Surrogate-model predictions for materials that may not exist:

We ran ML-HSE06 hybrid DFT on tetragonal Sr2MnTeSeF2 (P-4m2, tetragonal) and found that its high-frequency relative permittivity is 4.5.